Crystal  Space group  Case  Functional  Remark  Ionization potential [eV]
KLa2TaO6(20-1) surface  No. 14  -  ML-DFT (r2SCAN)  -  4.15
HfGeI6(11-23) surface  No. 146  -  ML-DFT (r2SCAN)  -  6.30
GaGe4C4N(01-14) surface  No. 164  -  ML-DFT (r2SCAN)  -  5.16
BaSmAl4Ni2O12(411) surface  No. 204  -  ML-r2SCAN+rVV10  4f levels left out  5.83
Mg6Fe2Cu3O12  I-42d  (112) surface  ML-DFT (r2SCAN)  -  4.72
TlNb3O8(110) surface  No. 71  -  ML-DFT (r2SCAN)  -  6.95
C9H14N2O6  P21  (10-3) surface  ML-r2SCAN+rVV10  -  5.98
Sn2S3(001) surface  No. 62  -  ML-r2SCAN+rVV10  -  5.49